SrYSiH (P3m1) was studied in ML-HSE06, where its ε_inf equals 13. Within ML-revTPSS, LaZnAl (Imm2) is found to have a predicted E_g of 0.0 eV.